ML-r2SCAN+rVV10 predicts that K$_{2}$CaMgP$_{2}$ (Ibam, No. 72) has an elastic constant C$_{12}$ of 18 GPa.

ML-DFT-r2SCAN gives Ca2Cu3O5 (Cmmm) an elastic constant C$_{12}$ of 127 GPa.

ML-DFT-r2SCAN gives PdIn$_{2}$ (C2/m, No. 12) an elastic constant C$_{12}$ of 70 GPa.

ML-DFT-r2SCAN gives Gd$_{2}$Si$_{2}$O$_{7}$ (P4$_{1}$2$_{1}$2, No. 92) an elastic constant C$_{12}$ of 100 GPa.

ML-DFT-r2SCAN gives SrNiN$_{3}$ (C2/m, No. 12) an elastic constant C$_{12}$ of 29 GPa.

ML-r2SCAN+rVV10 gives Sc$_{5}$As$_{8}$ (C2/m, No. 12) an elastic constant C$_{12}$ of 50 GPa.

ML-DFT-r2SCAN predicts that IrAgTiGa (F$\bar{4}$3m, No. 216) has an elastic constant C$_{12}$ of 173 GPa.

ML-r2SCAN+rVV10 predicts that MgBeGa$_{4}$Te$_{4}$S$_{4}$ (P$\bar{1}$, No. 2) has an elastic constant C$_{12}$ of 24 GPa.

ML-DFT-r2SCAN predicts that NiIr$_{3}$Si$_{4}$ (Pm, No. 6) has an elastic constant C$_{12}$ of 160 GPa.

ML-DFT-r2SCAN gives Ir7Zn (Fm-3m) an elastic constant C$_{12}$ of 240 GPa.

ML-r2SCAN+rVV10 predicts that HfW$_{3}$Cl$_{10}$ (R$\bar{3}$, No. 148) has an elastic constant C$_{12}$ of 8 GPa.

ML-DFT-r2SCAN gives Ba2ErCu2GaO7 (Ima2, no. 46) an elastic constant C$_{12}$ of 74 GPa.